Machine-learning estimates, not calculations

YNi2(111) deposited on PbCl2(001) | ML-r²SCAN+rVV10 (remark: this method failed a lab check: work of separation) | W_sep: 2.02 J/m2
Zr3Al3C5(0001) deposited on InAs(110) | ML-r²SCAN+rVV10 (remark: this method failed a lab check: work of separation) | W_sep: 1.56 J/m2
Mg(0001) deposited on InN(0001)B | ML-r²SCAN+rVV10 (remark: this method failed a lab check: work of separation) | W_sep: 2.38 J/m2
Nb3Sn(110) deposited on cubic La(110) | ML-r²SCAN+rVV10 | W_sep: 3.01 J/m2
I4/mmm TiAl3(001) on I4/mmm ZrH2(101) | ML-r²SCAN+rVV10 | W_sep: 2.77 J/m2
P63/mmc Co(0001) on Fm-3m HgPo(100) | ML-r²SCAN+rVV10 | W_sep: 2.07 J/m2
MgAl2C2(0001) deposited on Sb2Te3(0001) | ML-r²SCAN+rVV10 | W_sep: 0.53 J/m2
Cmcm NaAlF4(010) on F-43m BN(100) | ML-r²SCAN+rVV10 | W_sep: 0.6 J/m2